## monoclinic Sr2YbMoO6 (P2_1/c)
ML-PBEsol+U results
electronic part of the relative permittivity (ε_el): 5.88

## rhombohedral BaCa4O5 (R-3m)
ML-r²SCAN results
hole mass: 1.64 m0

## orthorhombic Zr3MnB7 (Cmcm)
ML-r²SCAN, quasi-harmonic to first order results
average linear CTE at 300 K (r2SCAN): 5.8 ppm/°C

## triclinic Na3Zr6Sc6In22N37 (P-1)
ML-HSE06 results
predicted E_gap: 1.79 eV

## RhGe53 (F-43m)
ML-r²SCAN results
incompressibility: 69 GPa

## CoSi2 (110) contact to single-layer PbI2
ML-r²SCAN+rVV10 results
unrelaxed W_sep: 0.24 J/m2

## cubic LaGe3 (Pm-3m), (111) slab
ML-r²SCAN results
r²SCAN ΔE_ads(S): -1.24 eV

## cubic boron antimonide (F-43m), substitutional Se on the Sb site (SeSb)
an ML model of the study of a defect (r²SCAN, against HSE06's band edges) results
remark: further charges may be stable
mid-gap defect formation energy in the most favourable chemical-potential limit: 1.87 eV